compound  symmetry  system  method  remark  result
TaCu₃  P4/mmm, No. 123  (102) face  ML-r²SCAN+rVV10  -  γ_surf 2.4 J/m²
a-Si₀.₆Ge₀.₄O₂ gate dielectric on InSb  -  -  ML-r²SCAN with hybrid band edges  a learned potential made the glass; this method failed a lab check  conduction-band offset (Si₀.₆Ge₀.₄O₂ minus InSb) 3.6 eV